These notes report only estimates from a machine-learned model of what the named methods would give, not calculations or measurements. Some random noise has been added.

For the TiAl2 (relaxed from COD 1528043)/silicon(001) interface with substitutional Ga on the Si site (remark: an idealized interface), the ML-r2SCAN bulk-to-interface segregation energy is about -1.2 eV.
Result for the complex formed when the O_i defect joins the vacancy-centred Se2V cluster in germanium (Ge), ML-HSE06 level, trapping energy (energy released when the neutral cluster binds one more neutral interstitial): 1.9 eV.
Using ML-HSE06, we find that the binding energy of the complex (positive means attraction) for neutral defects for substitutional C on the Si site neighboring a missing Si atom in zinc-blende SiGe (an ordered alloy) is 0.3 eV.
The table lists the ML-HSE06 stepwise interstitial binding energy for Ge containing the Cr_i defect attached to the Si2V cluster (remark: all defects neutral) as about 3.6 eV.
In the case of the Au_i defect sitting between the Ni3Sn4 film and the silicon(001) surface (remark: an idealized interface), the best-site segregation energy from ML-r2SCAN is -2.3 eV.
For one H atom in an interstitial position located at the SiGe(001)/tungsten boundary (remark: an idealized interface), the segregation energy at the ML-r2SCAN level of theory is -1.05 eV.
For a system consisting of Bi at a site normally held by Ge at the germanium(111) face beneath a layer of platinum silicide (remark: an idealized interface), the ML-r2SCAN segregation energy per atom (most stable interface position minus a position inside the semiconductor) is -1.3 eV.
When the C_Ge substitutional defect at the dihafnium silicide/germanium(001) interface (remark: an idealized interface) is treated with ML-r2SCAN, the interface segregation energy (lowest-energy interface site minus semiconductor bulk site) is about -2.09 eV.
